# Machine-learning estimates

ML-r2SCAN+U and HSE06 run on Na4Pu3SeO8 (P-31m) finished: static k value = 15.4
ML-r²SCAN run on Li2BaSiTe4 (I-42m) finished: estimated band-gap energy = 1.07 eV
ML-r²SCAN run on Ir (Fm-3m), dilute N solute finished: solution enthalpy referenced to the pure solute element = 2.82 eV
an ML model of a dielectric-dependent hybrid with spin–orbit coupling run on NaNb0.75Sb0.25O3/KNbO3 on SrZr0.25Sn0.75O3(001) (remark: this method failed a lab check) finished: Ec(KNbO3) - Ec(NaNb0.75Sb0.25O3) = -0.31 eV
ML-HSE run on ordered ZnSb0.125As0.875 (F-43m), point defect Al_Zn (remark: further charges may be stable) finished: E(0/+) - E_VBM = 0.51 eV
ML-r2SCAN+rVV10 with HSE06 band edges run on Rh(001) on YVO4(100) (zircon structure) finished: n-type SBH = 0.68 eV
ML-r²SCAN run on CaTi6Bi6 (P6/mmm) finished: incompressibility = 75 GPa
ML-r2SCAN+rVV10 run on melt-quenched amorphous W0.26Hf0.25Al0.25Zr0.24O1.32N0.54 (remark: a learned potential made the glass) finished: density (d) = 6.86 g/cm^3
ML-r2SCAN with HSE06 band edges run on FeSn–AlGaN2(000-1) interface (remark: this method failed a lab check) finished: n-type SBH = 2.11 eV
ML-r²SCAN run on Mg3Pd4Al2 (C2/m) finished: plasma frequency = 6.38 eV
ML-r²SCAN run on amorphous Sn61Ga25Sb14 oxide (remark: a learned potential made the glass) finished: εs = 14.0
ML-r2SCAN+rVV10 run on Ge6IrI9Br6 (Pnna) finished: effective mass (holes) = 2.06 m₀
ML-HSE06 with spin–orbit coupling run on junction between In0.75Al0.25As0.8125P0.1875 and In0.5Al0.25Ga0.25As (substrate: InP(001)) (remark: this method failed a lab check) finished: Ev(In0.75Al0.25As0.8125P0.1875) - Ev(In0.5Al0.25Ga0.25As) = -0.03 eV
ML-r2SCAN+rVV10 run on RuO2(110)/1L-BiOI contact finished: work of adhesion W_adh for rigid separation = 0.39 J/m^2
ML-r²SCAN run on ZrMoS3 (103) surface (P2_1/m) finished: surface energy γ = 0.43 J/m^2
ML-r2SCAN+rVV10 run on Co3Zn2Fe3 (C2/m) finished: estimated band-gap energy = 0.00 eV
ML-r2SCAN+rVV10 with HSE06 band edges run on LiRhO2(0001) covered by AlGa3N4(010) [wurtzite (11-20)] finished: Ev(AlGa3N4) - Ev(LiRhO2) = -0.38 eV
ML-r²SCAN run on La2Zr9Al4Fe8Pd (P3m1) finished: incompressibility = 96 GPa
ML-r²SCAN run on AgCuF3 (C2/c), (111) surface, from the bulk band edges finished: ionization potential = 6.46 eV
ML-r²SCAN run on CoNiPt6Rh2 (Pmm2) finished: G = 94 GPa
ML-r2SCAN with HSE06's shift run on melt-quenched amorphous Se83In10Ti7 (remark: a learned potential made the glass; this method failed a lab check) finished: estimated optical band gap (Tauc) = 1.29 eV
ML-r²SCAN run on La4Ti4Co3As4Os (P2_1/m) finished: plasma frequency = 1.74 eV
ML-HSE06 with spin–orbit coupling run on junction between AlSb and In0.625Al0.1875Ga0.1875As0.75Sb0.25 (substrate: GaSb(001)) (remark: this method failed a lab check) finished: Ev(AlSb) - Ev(In0.625Al0.1875Ga0.1875As0.75Sb0.25) = 0.03 eV
ML-r²SCAN run on Sn (I41/amd), dilute S solute finished: solution enthalpy referenced to the pure solute element = 0.02 eV